Surrogate-model predictions.

When Pt₉La₂Ba in R3̄m is calculated with ML-DFT (r2SCAN), the absorption of a small sphere in water (400 to 700 nm) is 14.6 μm²/μm³.
When LaAu3 in Pmmm is calculated with ML-DFT (r2SCAN), the absorption of a small sphere in water (400 to 700 nm) is 24.3 μm²/μm³.